# Properties predicted by machine learning for real and hypothetical materials

compound & space group & theory & result \\
\hline
Ca3Sn2 & P43212 & ML-DFT-r2SCAN & r2SCAN-calculated ε_inf 20.5 \\
Ag₂TeO₃ & C2/c & ML-r2SCAN and r2SCAN+rVV10 & high-frequency dielectric constant 5.11 \\
KInAs₂O₇ & P1̄ & ML-DFT-HSE06 & high-frequency dielectric constant 2.80 \\
Hf₂Zr₄Se₃N₆ & Immm & ML-DFT-r2SCAN & high-frequency dielectric constant 8.6 \\